Estimates, from a fitted model

For each compound: ML-estimated Knoop hardness [gigapascals]; ML-estimated formation enthalpy [eV per atom]; ML-estimated volume per atom [Å³/atom]; ML-estimated bulk modulus [GPa]; ML-estimated melting temperature T_m [kelvins]
Hf1.93Ni2Sn1.07: 10, -0.60, 16.85, 160, 1758
SrGa: 1.6, -0.45, 31.4, 32, 1105
Ir<sub>2</sub>C: 12, 0.10, 11.92, 320, 1980
Er<sub>4.14</sub>CoMg<sub>0.86</sub>: 2.5, -0.20, 25.6, 57, 1090
Si3Cr2Ho2: 7.9, -0.65, 17.15, 110, 1806
Ni<sub>1.7</sub>Rh<sub>0.3</sub>P: 5.2, -0.58, 11.48, 190, 1432
NMg: 7.5, -0.69, 11.30, 110, 1601
Tm<sub>2</sub>FeO<sub>4</sub> (Fd-3m): 7.5, -3.2, 13.18, 150, 2154
SrPr<sub>0.7</sub>Sm<sub>0.3</sub>CuS<sub>3</sub> (Pnma): 2.9, -1.9, 22.5, 60, 1536
Dy2Ni2Sn3TeAu: 4.0, -0.74, 21.8, 90, 1497
GaNiOsPd: 3.6, -0.24, 13.36, 220, 1455
Nd<sub>8</sub>Fe<sub>3</sub>B<sub>12</sub>: 10, -0.47, 15.04, 110, 1713
FeAlCu<sub>2</sub>: 3.3, -0.13, 12.45, 130, 1238
Gd<sub>3</sub>NbO<sub>7</sub>: 7.9, -3.6, 13.64, 130, 2280
Cr3Ge0.4S0.6: 8, -0.27, 12.66, 140, 1621
Na<sub>13</sub>N<sub>2</sub>: 0.43, -0.06, 31.8, 11, 494
Pd<sub>0.94</sub>Ir<sub>0.06</sub>: 0.9, 0.03, 14.78, 200, 1695
ZnBi<sub>2</sub>O<sub>4</sub>: 3.3, -1.4, 15.52, 57, 1150
Sr4TiRu3O12 (R-3m): 10, -2.4, 12.31, 170, 1788
Sn2Mo: 3.7, -0.05, 20.5, 120, 1492
LaTbWO<sub>5</sub>: 8, -3.2, 14.00, 140, 2151
V<sub>2</sub>RuN: 10, -0.71, 11.23, 270, 2035
TiMnCr<sub>2</sub>C<sub>2</sub> (P6<sub>3</sub>/mmc): 12, -0.38, 10.23, 220, 1973
MnH2O3: 5.0, -1.4, 8.21, 64, 828
Mg2Ir5Ga0.95Al0.05B2: 12, -0.52, 12.79, 240, 1861
ErCuZnS<sub>3</sub>: 3.0, -1.4, 19.55, 67, 1405
V<sub>3</sub>Ga<sub>3</sub>Ag<sub>2</sub>Bi<sub>6</sub>S<sub>22</sub>: 2.0, -0.58, 22.7, 42, 1056
Ta<sub>0.02</sub>W<sub>0.98</sub>B: 30, -0.39, 10.24, 370, 2989
In<sub>2</sub>Ir: 4.3, -0.27, 20.0, 120, 1320
Zn<sub>3</sub>Sc<sub>2</sub>Si<sub>6</sub>O<sub>18</sub>: 10, -3.0, 11.61, 150, 1741
GdNi<sub>4</sub>: 4.2, -0.31, 14.01, 140, 1669
ZrCo<sub>2</sub>Ge (Fm-3m): 10, -0.60, 13.70, 170, 1775